## monoclinic Ge₂HfO₆ in C2/c
ML-r2SCAN+U+rVV10, with HSE06's ε∞ results
total (electronic + ionic) dielectric constant: 8.9

## monoclinic Cd₂TeBr₃ in P2₁/c, (001) surface plane
ML-r²SCAN results
ionization energy: 6.36 eV

## trigonal BaYZn₂Ge₂ in P-3m1, (10-11) surface plane
ML-r²SCAN results
surface formation energy: 0.91 J/m2

## orthorhombic PtSb₂S₄ in Pnma
ML-r2SCAN+rVV10 results
electron band mass: 0.51 m0